Neural-network predictions for possibly hypothetical materials (not first-principles results):

According to ML-HSE06 with spin–orbit coupling, an In0.25Al0.375Ga0.375As/InAlAs (In fraction 0.1875) heterostructure grown on GaAs(110) (remark: this method failed a lab check) has a hole barrier from the first layer into the second of 0.28 eV.

At the ML-HSE06 with spin–orbit coupling level, In0.125Ga0.875As0.8125P0.1875/In0.125Al0.3125Ga0.5625P on In0.625Al0.375P(001) (remark: this method failed a lab check) shows a hole barrier from the first layer into the second of 0.40 eV.